# Properties predicted by machine learning for known or invented materials (not calculations)

Within ML-r2SCAN, ErBeO3 (P21/c) (at 300 K) is found to have a lattice thermal diffusivity αL of 2.5 mm²/s. Within ML-r2SCAN, cubic NiRh2O4 (temp. 300 K) is found to have a lattice thermal diffusivity αL of 17 mm²/s. Within ML-r2SCAN, Ti2Nb4Cu2O15 (Amm2) (temp. 300 K) is found to have a lattice thermal diffusivity αL of 0.8 mm²/s. Within ML-r²SCAN+rVV10, HgCd7Se8 (F-43m) (temp. 300 K) is found to have a lattice thermal diffusivity αL of 1.1 mm²/s. Within ML-r²SCAN+U, CsBa2V5Mo2P6O35 (P-1) (temp. 300 K) is found to have a lattice thermal diffusivity αL of 0.8 mm²/s. Na3Ca2WO6 (Fddd) (temp. 300 K) was studied in ML-r2SCAN, where its lattice thermal diffusivity αL equals 1.9 mm²/s. KRb3Na4Se4 (P-1) (temp. 300 K) was studied in ML-r2SCAN, where its lattice thermal diffusivity αL equals 0.7 mm²/s. Ca2Zr3V2Zn4O17 (R3) (temp. 300 K) was studied in ML-r2SCAN, where its lattice thermal diffusivity αL equals 0.7 mm²/s. RuS2 (Pa-3) (temp. 300 K) was studied in ML-r2SCAN, where its lattice thermal diffusivity αL equals 14 mm²/s. Ba5B4WO14 (P4/mnc) (temp. 300 K) was studied in ML-r2SCAN, where its lattice thermal diffusivity αL equals 0.5 mm²/s. Lu8Hf3Se18 (Cm) (temp. 300 K) was studied in ML-r2SCAN, where its lattice thermal diffusivity αL equals 1.7 mm²/s. Within ML-r2SCAN, K3Nb3O6(BO3)2 (R3m) (at 300 K) is found to have a lattice thermal diffusivity αL of 0.9 mm²/s. Within ML-r²SCAN+rVV10, Sr2CaTe3 (P-3m1) (temp. 300 K) is found to have a lattice thermal diffusivity αL of 6 mm²/s. Ag2ZnSiSe2S2 (C2/c) (temp. 300 K) was studied in ML-r2SCAN, where its lattice thermal diffusivity αL equals 0.32 mm²/s. BaLa2PdO6 (P21/c) (temp. 300 K) was studied in ML-r2SCAN, where its lattice thermal diffusivity αL equals 0.9 mm²/s. Within ML-r²SCAN+U+rVV10, SiGaO5 (P4/n) (temp. 300 K) is found to have a lattice thermal diffusivity αL of 2.8 mm²/s. Within ML-r²SCAN+rVV10, TaOF3 (Pca21) (at 300 K) is found to have a lattice thermal diffusivity αL of 1.2 mm²/s. Rb3Y2SbTe6 (P-6c2) (temp. 300 K) was studied in ML-r2SCAN, where its lattice thermal diffusivity αL equals 1.0 mm²/s. Within ML-r²SCAN+rVV10, BaGeS2 (P21/c) (at 300 K) is found to have a lattice thermal diffusivity αL of 0.8 mm²/s. Sn12Te3P4S9 (P21/m) (temp. 300 K) was studied in ML-r²SCAN+rVV10, where its lattice thermal diffusivity αL equals 0.6 mm²/s. Within ML-r2SCAN, Li3Ca2TaO6 (Fddd) (temp. 300 K) is found to have a lattice thermal diffusivity αL of 0.9 mm²/s. Within ML-r²SCAN+rVV10, SbOS (P-3m1) (at 300 K) is found to have a lattice thermal diffusivity αL of 2.3 mm²/s. K2Hf3O6(O2) (P-1) (temp. 300 K) was studied in ML-r2SCAN, where its lattice thermal diffusivity αL equals 1.7 mm²/s. GeGa3Se4 (P63mc) (temp. 300 K) was studied in ML-r²SCAN+rVV10, where its lattice thermal diffusivity αL equals 7 mm²/s.